## Ga<sub>14</sub>Os<sub>3</sub>Ir<sub>2</sub>Na<sub>3</sub> (R-3m)
ML-HSE06 results
energy of formation: -0.3 eV/atom